Crystal & Space group & Method & DOS at E$_F$ with SOC [per eV per atom] \\
\hline
SnPd$_6$Ca & No. 187 & ML-r²SCAN & 0.376 \\
InGaSiTeIr$_2$O$_{12}$ & No. 15 & ML-r²SCAN & 0.189 \\